{"compound": "triclinic GaSe₂", "space_group": "No. 2", "method": "ML-r²SCAN and r²SCAN+rVV10", "static k value": 10.2}
{"compound": "hexagonal SnCuLa₃Se₇", "space_group": "No. 173", "system": "Zr_La center", "method": "ML-hybrid DFT (HSE06)", "remark": "further charges may be stable", "charge-state transition level (0/+1) referenced to the VBM [eV]": 1.67}
{"compound": "orthorhombic AlPt₁₄Pd", "space_group": "No. 38", "method": "ML-DFT (r2SCAN)", "plasma frequency ω_p [eV]": 4.80}
{"compound": "Ge (111) with a LuB₂ overlayer", "method": "ML-DFT (r2SCAN)", "interfacial energy [J/m²]": 1.00}
{"compound": "cubic Ag₃Zn₃Nb₁₂Zr", "space_group": "No. 215", "method": "ML-DFT (r2SCAN)", "plasma frequency ω_p [eV]": 2.99}
{"compound": "monoclinic AlGaLaN₃", "space_group": "No. 9", "method": "ML-DFT (r2SCAN)", "ΔH_f [eV/atom]": -1.23}
{"compound": "1L-SnSe supported on TiC (100)", "method": "ML-r²SCAN+rVV10", "work of separation without relaxation [J/m²]": 0.75}
{"compound": "a-PbNbOx (Pb:Nb = 51:49)", "method": "ML-r²SCAN+rVV10", "remark": "a learned potential made the glass", "mass density ρ_m [g/cm^3]": 6.45}
{"compound": "monoclinic EuLiAsP₃", "space_group": "No. 14", "method": "ML-hybrid DFT (HSE06)", "estimated VBM–CBM gap [eV]": 0.05}
{"compound": "Pnma LaInO3(100) on R-3m Sb2Te3(0001)", "method": "ML-r²SCAN+rVV10 with HSE06 band edges", "valence band step from Sb₂Te₃ to LaInO₃ [eV]": -2.06}
{"compound": "Rb2NaIrCl6", "space_group": "P-6c2", "method": "ML-r²SCAN+rVV10", "estimated VBM–CBM gap [eV]": 2.32}
{"compound": "CaZnNiF6", "space_group": "P42nm", "method": "ML-r²SCAN+U", "effective mass (holes) [m₀]": 14.4}
{"compound": "Fe–Ta–Al–P amorphous alloy (71 at.% Fe, 13 at.% Ta, 8 at.% Al and 8 at.% P)", "method": "ML-DFT (r2SCAN)", "remark": "a learned potential made the glass; the modulus is about 15% above a fully relaxed glass's", "E-modulus [GPa]": 148}
{"compound": "monoclinic MgBa₂Li₄Ge₂N₆ (20-1) surface", "space_group": "No. 12", "system": "from the bulk band edges", "method": "ML-hybrid DFT (HSE06)", "VBM depth below vacuum [eV]": 3.15}
{"compound": "Y2Hf2O5Se2", "space_group": "I4/mmm", "system": "N on O's site", "method": "ML-DD-RSH-CAM", "remark": "further charges may be stable", "charge-state transition level (-1/0) referenced to the VBM [eV]": 0.23}
{"compound": "amorphous Mg55Si29Zn16 oxide", "method": "ML-DFT (r2SCAN)", "remark": "a learned potential made the glass", "static relative permittivity": 8.8}
{"compound": "a-B-Zr-Ga-Mg-O-N (cation ratio B:Zr:Ga:Mg = 44:29:20:7, N/(N+O) = 0.4)", "method": "ML-r²SCAN with HSE06's shift", "remark": "a learned potential made the glass; this method failed a lab check", "estimated Tauc band gap [eV]": 3.76}
{"compound": "ErCd3", "space_group": "Cmcm", "system": "(041) surface", "method": "ML-DFT (r2SCAN)", "E_ads(O) from r2SCAN [eV]": -2.24}
{"compound": "amorphous Ti57Zr30Si13 oxide", "method": "ML-r²SCAN+rVV10", "remark": "a learned potential made the glass", "mass density ρ_m [g/cm^3]": 4.19}
{"compound": "Hf5Sn3 on N-terminated diamond(111)", "method": "ML-DFT (r2SCAN)", "interfacial energy [J/m²]": 3.94}
{"compound": "1L-GaS supported on Sn (100)", "method": "ML-r²SCAN+rVV10", "work of separation without relaxation [J/m²]": 0.30}
{"compound": "B (11-20) (R-3m) on top of CuPN₂ (110) (I-42d)", "method": "ML-r²SCAN+rVV10 with HSE06 band edges", "valence band step from CuPN₂ to B [eV]": 1.51}
{"compound": "cubic NbCu₃Te₄", "space_group": "No. 215", "system": "Se_Te center", "method": "ML-r²SCAN+rVV10 with HSE06 band edges", "remark": "further charges may be stable", "charge-state transition level (-1/0) referenced to the VBM [eV]": 1.70}
{"compound": "ScV3O9", "space_group": "C2/c", "method": "ML-r²SCAN+U and HSE06", "static k value": 10.2}
{"compound": "NiZnO2", "space_group": "P3m1", "method": "ML-DFT (r2SCAN)", "remark": "without LO-TO splitting", "highest-frequency Γ mode without LO–TO splitting [cm-1]": 562}
{"compound": "AcBO3", "space_group": "Pnma", "method": "ML-DFT (r2SCAN)", "remark": "without LO-TO splitting", "highest-frequency Γ mode without LO–TO splitting [cm-1]": 1346}
{"compound": "orthorhombic Sn₂Ag₂Zn₁₈V₃Mn₁₈", "space_group": "No. 71", "method": "ML-DFT (r2SCAN)", "plasma frequency ω_p [eV]": 2.56}
{"compound": "amorphous Te43Si29La28 oxide", "method": "ML-r²SCAN with HSE06's shift", "remark": "a learned potential made the glass; this method failed a lab check", "estimated Tauc band gap [eV]": 4.01}
{"compound": "InAs (indium(III) arsenide)", "space_group": "#186", "system": "Nd atom occupying an In lattice site, Δμ at the growth limit of lowest defect ΔHf", "method": "ML-r²SCAN+rVV10 with HSE06 band edges", "remark": "further charges may be stable", "formation energy ΔE_f with the Fermi level at the center of the bandgap [eV]": 1.79}
{"compound": "amorphous Si67Ge30Ca3 oxide", "method": "ML-r²SCAN with HSE06's shift", "remark": "a learned potential made the glass; this method failed a lab check", "estimated Tauc band gap [eV]": 5.81}
{"compound": "rhombohedral Ti₄GaSe₈", "space_group": "No. 166", "method": "ML-hybrid DFT (HSE06)", "estimated VBM–CBM gap [eV]": 0.00}
{"compound": "hexagonal InZn₂Ca₈", "space_group": "No. 194", "method": "ML-DFT (r2SCAN)", "estimated VBM–CBM gap [eV]": 0.00}